formula	space group	system	theory	remark	result
iron gallium selenide FeGa2Se4	No. 82	neutral Se vacancy (VSe), selenium chemical potential at its upper limit	ML-r2SCAN	-	E_form 2.9 eV
Mg0.1875Zn0.8125Te/AlSb heterojunction on In0.75Ga0.25As(001)	-	-	ML-HSE06+SOC	this method failed a lab check	conduction band step from Zn0.8125Mg0.1875Te to AlSb -0.3 eV